Surrogate-model predictions

| Compound | Functional | Remark | Work of separation W_sep [J/m2] |
|---|---|---|---|
| Al(111) on LiF(110) (rock salt structure) | ML-estimated r²SCAN+rVV10 | this method failed a lab check: a work of adhesion's change between two substrates | 0.5 |